Values estimated by a neural network

a film of potassium(110) on tin dioxide (110) was studied in ML-r2SCAN+rVV10 with HSE06 band edges, where its n-type Schottky barrier equals -0.73 eV.

The neutral gallium vacancy in intermetallic Nb6IrGa2 (Cmcm) (Ga-rich) was studied in ML-r2SCAN, where its E_f equals 3.29 eV.

Within ML-r2SCAN+U, Ba2CaCuRh2F14 (C2/c) (remark: without LO-TO splitting) is found to have a highest optical phonon frequency at Γ of 584 1/cm.

nickel zinc germanide (Ni7Zn6Ge2) (P-3m1) was studied in ML-r2SCAN, where its formation energy from the elements equals -0.21 eV/atom.

Within ML-r2SCAN, amorphous Ga81B19 oxynitride with 29% N (remark: a learned potential made the glass) is found to have a static dielectric constant ε_0 of 10.8.

Within ML-r2SCAN+U+rVV10, calcium lanthanum oxide (CaLa2O4) (I-42d) is found to have a formation energy from the elements of -3.55 eV/atom.

Si0.34375Ge0.65625/Si0.15625Ge0.84375 on Si0.25Ge0.75(001) was studied in ML-HSE06 with spin–orbit coupling (remark: this method failed a lab check), where its valence band offset E_v(Si0.34375Ge0.65625) − E_v(Si0.15625Ge0.84375) equals -0.16 eV.

Within ML-r2SCAN, Pb2LuTaO6 (lead lutetium tantalate) (P2_1/c) (at 300 K) is found to have a phonon thermal conductivity of the isotopically pure crystal of 1.40 W/mK.

intermetallic Gd2ReMn2 (Pnma) was studied in ML-r2SCAN, where its plasma frequency equals 1.94 eV.

Pu2MoC6O18 (I-42d) was studied in ML-r2SCAN, where its formation energy from the elements equals -1.95 eV/atom.

a-Hf0.16W0.07N0.48H0.29 (density 2.658 g/cm³) was studied in ML-r2SCAN (remark: a learned potential made the glass), where its static dielectric constant ε_0 equals 14.1.

Ru3GeO8 (I-42m) was studied in ML-r2SCAN (remark: without LO-TO splitting), where its highest optical phonon frequency at Γ equals 756 1/cm.

Within ML-HSE06, rubidium bismuth fluoride (RbBiF4) (Pnma) is found to have an electronic dielectric constant of 2.62.

Within ML-RPBE, a (2 1 0) slab of tantalum nickel phosphide (TaNiP) (Pnma) is found to have a S adsorption energy (RPBE) of -1.68 eV.

Within ML-r2SCAN+rVV10, La6Al3Te3Se2 (Cmmm) is found to have a predicted bandgap of 0.00 eV.

Within ML-PBEsol, yttrium zirconium nitride (Y2Zr5N8) (C2/m) is found to have a modulus of elasticity in shear of 144 GPa.

amorphous Hf44Al30Te14Ti12 oxide was studied in ML-r2SCAN (remark: a learned potential made the glass), where its static dielectric constant ε_0 equals 16.1.

intermetallic BaRhPd2In4 (R-3m) was studied in ML-r2SCAN, where its formation energy from the elements equals -0.55 eV/atom.

a-In0.43Sb0.47P0.1 was studied in ML-r2SCAN (remark: a learned potential made the glass), where its static dielectric constant ε_0 equals 30.3.

Within ML-HSE06, ThTa3V5Si3O28 (P1) is found to have a predicted bandgap of 4.13 eV.

copper tantalum selenide (CuTa4Se8) (C2/m) was studied in ML-r2SCAN+rVV10, where its modulus of elasticity in shear equals 35.4 GPa.

Y on Ca's site in CaBe3Se4 (P-43m) was studied in an ML model of the study of a defect (r2SCAN, against HSE06's band edges, with one trapped carrier's self-interaction removed) (remark: further charges may be stable), where its ΔE_f of the defect at midgap under optimal growth conditions for its formation equals 0.27 eV.

the barium titanate/BaxPb1−xHfO3 (x = 0.5) interface (substrate: KTaO3(001)) was studied in an ML model of a dielectric-dependent hybrid with spin–orbit coupling (remark: this method failed a lab check), where its valence band offset E_v(BaTiO3) − E_v(Ba0.5Pb0.5HfO3) equals -0.28 eV.

Within ML-r2SCAN, a scandium phosphide/cadmium telluride (001) Schottky junction is found to have an interface energy of 0.48 J m⁻².